Machine-learning estimates, not calculations

estimated r²SCAN+rVV10 run on I4/mcm Ta2B(101) on Fm-3m BaF2(111) (remark: this method failed a lab check: work of separation) finished: work of separation = 1.16 J/m²
estimated r²SCAN+rVV10 run on tetragonal Ti₅Si₄ (100)/cubic zinc telluride (110) (remark: this method failed a lab check: work of separation) finished: work of separation = 1.57 J/m²
estimated r²SCAN+rVV10 run on cubic thorium (111)/tetragonal magnesium fluoride (110) (remark: this method failed a lab check: work of separation) finished: work of separation = 0.92 J/m²
estimated r²SCAN+rVV10 run on AgMg(110) on SrO(110) (rock salt structure) (remark: this method failed a lab check: a work of adhesion's change between two substrates) finished: work of separation = 1.37 J/m²
estimated r²SCAN+rVV10 run on silver (001)/Mo-terminated A15-structured trimolybdenum silicide (001) (remark: this method has passed no lab check, and failed one on pairs that react) finished: work of separation = 2.41 J/m²
estimated r²SCAN+rVV10 run on orthorhombic niobium monoboride (111)/orthorhombic Cu₂SnTe₃ (010) finished: work of separation = 2.01 J/m²
estimated r²SCAN+rVV10 run on tetragonal Ir₃Si (001)/trigonal silver subfluoride (101̄0) finished: work of separation = 2.07 J/m²
estimated r²SCAN+rVV10 run on Im-3m V(110) on I-42d CdSnAs2(110) (remark: this method failed a lab check: work of separation) finished: work of separation = 2.84 J/m²